Surrogate-model predictions

crystal	symmetry	case	functional	result
cubic Y$_{2}$O$_{3}$	Ia$\bar{3}$	complex formed by tin incorporated on the yttrium sublattice and zinc incorporated on the yttrium sublattice (SnY–ZnY)	ML-predicted hybrid DFT (HSE06)	pairing energy (neutral defects, positive = bound) 4 eV
diamond (C)	-	complex formed by platinum on a lattice site and silicon on a lattice site (PtC–SiC)	ML-hybrid DFT (HSE06)	pairing energy (Pt$_\text{C}^{+2}$ + Si$_\text{C}^{0}$ → (Pt$_\text{C}$–Si$_\text{C}$)$^{+2}$, positive = bound) 0.16 eV